{"formula": "HfTa/a-Al2O3", "xc": "ML-r2SCAN", "remark": "a learned potential made the glass", "unrelaxed work of separation [J/m^2]": 3.71}
{"formula": "Rh(111)/1L HfS2 junction", "xc": "ML-r2SCAN+rVV10", "unrelaxed work of separation W_sep [J/m^2]": 1.64}
{"formula": "Rb2Pt3S4", "sg": "Fmmm", "xc": "ML-r2SCAN+rVV10", "electron effective mass [m_0]": 1.11}
{"formula": "BaK2GeSe3S", "sg": "P1", "xc": "ML-r2SCAN and r2SCAN+rVV10", "static dielectric constant": 9.2}
{"formula": "CuPdO3", "sg": "P21/m", "xc": "ML-r2SCAN", "mh* [m_0]": 3.6}
{"formula": "amorphous Ti0.5Si0.33B0.17O1.37N0.36", "xc": "ML-r2SCAN+rVV10", "remark": "a learned potential made the glass", "mass per unit volume [g/cm³]": 3.16}
{"formula": "BaSi6N8", "sg": "Imm2", "case": "T = 300 K", "xc": "ML-r2SCAN", "κ_lat without phonon-isotope scattering [W m⁻¹ K⁻¹]": 23.8}
{"formula": "Mg6HgIr6O16", "sg": "Fd-3m", "xc": "ML-HSE06", "ion-clamped dielectric constant": 4.97}
{"formula": "MgV3N4", "sg": "Cmmm", "xc": "ML-r2SCAN, quasi-harmonic to first order", "mean linear thermal expansion coefficient at 300 K from r2SCAN [ppm/°C]": 7.9}
{"formula": "Mn3AlB4", "sg": "Pmmm", "xc": "ML-r2SCAN", "estimated band gap Eg [eV]": 0.00}
{"formula": "C10F18GeCl4O10", "sg": "C2/m", "xc": "ML-r2SCAN+U+rVV10", "mh* [m_0]": 16.3}
{"formula": "In0.6875Al0.125Ga0.1875P/Al0.625Ga0.375As0.25Sb0.75 heterostructure grown on GaAs(001)", "xc": "ML-HSE06 + SOC", "remark": "this method failed a lab check", "conduction band offset Ec(Al0.625Ga0.375As0.25Sb0.75) − Ec(In0.6875Al0.125Ga0.1875P) [eV]": 0.03}
{"formula": "amorphous SnO2–Al2O3–Ga2O3–ZnO (70.7 mol% SnO2, 14.6 mol% Al2O3, 7.3 mol% Ga2O3, 7.3 mol% ZnO)", "xc": "ML-r2SCAN", "remark": "a learned potential made the glass", "static dielectric constant": 13.1}
{"formula": "BS", "sg": "R-3m", "case": "As on S's site", "xc": "ML-DD-RSH-CAM", "remark": "further charges may be stable", "(+/0) defect level above the top of the valence band [eV]": 0.23}
{"formula": "amorphous Hf54W42Al4 oxide", "xc": "ML-r2SCAN", "remark": "a learned potential made the glass", "static dielectric constant": 13.1}
{"formula": "amorphous Sb18Te15Ga38S29", "xc": "ML-r2SCAN+D3", "remark": "a learned potential made the glass", "formation energy E_f [eV/atom]": -0.39}